Estimates, from a fitted model

For each compound: ML-estimated Young's modulus [GPa]; ML-estimated thermal conductivity [W/(cm K)]; ML-estimated atomic volume [Å³/atom]; ML-estimated highest phonon frequency ω_max [wavenumbers]
Ge0.9Sn0.1S2, 34.9, 0.0285, 25, 440
Ti0.94Mn0.06B1.97, 551, 0.73, 8.6, 890
Ag2Co2Fe2O15Ti4, 170, 0.0236, 11.2, 760
AlAs5B2, 114, 0.088, 17.7, 680
C5CuHfRhVZr, 288, 0.100, 11.0, 870
hexagonal Ti0.94In0.06 (space group P63/mmc, #194), 120, 0.096, 17.7, 270
Si2Br2O, 21.5, 0.0218, 26, 1000
Ge3H9N, 17.3, 0.0249, 12.7, 2500